Estimated by a model fitted to DFT

## cubic diamond (C), substitutional P on the C site as a nearest neighbour of Bi occupying one C site
estimated HSE06 results
remark: shallow levels aren't counted
transition level above valence band (+2/+1): 1.92 eV

## alpha-quartz SiO2 [P3221], Ca occupying one Si site and substitutional Mg on the Si site on neighbouring sites
ML-HSE06 results
remark: shallow levels aren't counted
0/-1 level, VBM-referenced: 2.96 eV

## rhombohedral LaAlO3, tin atom occupying an aluminum site next to a vacant aluminum site
ML-HSE06 results
remark: shallow levels aren't counted
(+1/-2) level measured from the valence band maximum: 1 eV

## rutile GeO2, first-neighbour pair formed by a single Se atom replacing O and the N_i defect
ML-predicted HSE06 results
remark: shallow levels aren't counted
position of the 0/-1 level above the VBM: 2.57 eV

## 4H-SiC, C_Si-Ge_C complex
ML-HSE06 results
remark: shallow levels aren't counted
E(+1/0) − E_VBM: 0.64 eV

## fluorite CaF2, S at a site normally held by F as a nearest neighbour of Mg substituting for Ca
ML-estimated HSE06 results
remark: shallow levels aren't counted
E(0/-1) − E_VBM: 4.52 eV

## zinc-blende GaP [F-43m], Sb on Ga's site next to a vacancy of P
surrogate HSE06 results
remark: shallow levels aren't counted
thermodynamic +3/+1 level above the valence band: 0.37 eV

## hexagonal BN, nearest-neighbor pair of sodium in place of one boron atom and copper replacing a boron atom
surrogate HSE06 results
remark: shallow levels aren't counted
transition level for -1/-2 relative to the VBM: 2.84 eV

## wurtzite AlN, Mo_Al-O_i pair
surrogate HSE06 results
remark: shallow levels aren't counted
position of the +1/0 level above the VBM: 2.19 eV

## HfZrO4 [Pc], Mg substituting for Hf next to Si on the Zr site, an ordered alloy
ML-HSE06 results
remark: shallow levels aren't counted
+1/0 thermodynamic level (from VBM): 0.89 eV

## 2H-WSe2 [P63/mmc], nearest-neighbour configuration of Ti on the W sublattice and Ta at a site normally held by W
ML-predicted HSE06 results
remark: shallow levels aren't counted
-1/-2 level, VBM-referenced: 0.65 eV

## InGaZnO4 [P2/m], nearest-neighbour configuration of the V_O defect and the Lu-on-Zn substitution, an ordered alloy
ML-predicted HSE06 results
remark: shallow levels aren't counted
location of ε(+3/+1) above the valence band edge: 2.21 eV

## ZB GaAs, Ti substituting for Ga and a single O atom replacing As on neighbouring sites
ML-HSE06 results
remark: shallow levels aren't counted
ε(+1/0) above the valence band maximum: 0.63 eV

## monoclinic ZrO2 [P21/c], one Al atom in place of a host Zr atom in the first coordination shell of a single Zr vacancy
ML-HSE06 results
remark: shallow levels aren't counted
thermodynamic charge transition level (-1/-3) from the valence band: 2.06 eV

## hafnon, HfSiO4, Al_Hf-Sb_Si complex
ML-estimated HSE06 results
remark: shallow levels aren't counted
transition level above valence band (0/-2): 5.02 eV

## monoclinic HfO2, complex of scandium substituting for hafnium and a Cr_i interstitial
surrogate HSE06 results
remark: shallow levels aren't counted
+2/+1 level relative to the VBM: 2.43 eV

## theta-Al2O3 [C2/m], Mg at a site normally held by Al next to one Cl atom in place of a host O atom
ML-HSE06 results
remark: shallow levels aren't counted
+1/0 charge-state transition energy above the VBM: 0.26 eV

## diamond cubic Si, interstitial Cr and the Li_i defect on neighbouring sites
ML-predicted HSE06 results
remark: shallow levels aren't counted
+2/+1 ionization level above the VBM: 0.63 eV

## molybdenite (MoS2) [P63/mmc], substitutional rhenium on the molybdenum sublattice beside manganese replacing a molybdenum atom
surrogate HSE06 results
remark: shallow levels aren't counted
0/-1 charge-state transition energy above the VBM: 1.41 eV

## zinc-blende AlAs, Ba at a site normally held by Al paired with the Be-on-Al substitution at nearest-neighbour distance
surrogate HSE06 results
remark: shallow levels aren't counted
(+1/0) level measured from the valence band maximum: 0.02 eV

## rutile TiO2 [P42/mnm], Mg on Ti's site next to interstitial vanadium (V, which isn't a vacancy)
ML-predicted DFT-HSE06 results
remark: shallow levels aren't counted
E(+3/+1) - E$_{VBM}$: 0.35 eV

## wurtzite ZnO, N_O-Sc_Zn pair
ML-estimated HSE06 results
remark: shallow levels aren't counted
+1/0 thermodynamic level (from VBM): 0.7 eV

## wurtzite GaN, single Cr interstitial immediately neighbouring one N atom in an interstitial position
estimated HSE06 results
remark: shallow levels aren't counted
thermodynamic charge transition level (+1/0) from the valence band: 2.47 eV

## hexagonal La2O3 [P-3m1], Re_La-H_i complex
surrogate HSE06 results
remark: shallow levels aren't counted
-1/-2 ionization level above the VBM: 4.63 eV

## β-Si3N4, Fe at a site normally held by Si next to a vacancy on the N sublattice
ML-estimated HSE06 results
remark: shallow levels aren't counted
thermodynamic +2/+1 level above the valence band: 0.81 eV

## litharge-type SnO, single Cl interstitial and the H interstitial on neighbouring sites
ML-HSE06 results
remark: shallow levels aren't counted
thermodynamic +2/0 level above the valence band: 0.11 eV

## zinc-blende GaSb, Lu on the Ga site next to a N atom at an interstitial site
ML-estimated HSE06 results
remark: shallow levels aren't counted
+1/-1 thermodynamic level (from VBM): 0.16 eV

## rutile SnO2 [P42/mnm], Be-on-Sn substitution as a nearest neighbour of Cu substituting for Sn
estimated HSE06 results
remark: shallow levels aren't counted
thermodynamic -2/-3 level above the valence band: 2.09 eV

## diamond-cubic Ge [Fd-3m], nearest-neighbor pair of As at a Ge site and Ag in place of one Ge atom
ML-predicted HSE06 results
remark: shallow levels aren't counted
transition level above valence band (0/-1): 0.34 eV

## wurtzite BeO [P63mc], Cl on O's site next to I on O's site
surrogate HSE06 results
remark: shallow levels aren't counted
transition level above valence band (+3/+2): 0.09 eV

## rock-salt MgO, Al_Mg-Ge_Mg pair
ML-estimated HSE06 results
remark: shallow levels aren't counted
thermodynamic +3/+1 level above the valence band: 3.88 eV

## bixbyite Sc$_{2}$O$_{3}$, defect pair of molybdenum substituting for scandium and interstitial vanadium
surrogate HSE06 results
remark: shallow levels aren't counted
(+1/0) thermodynamic transition level above the valence band edge: 4.32 eV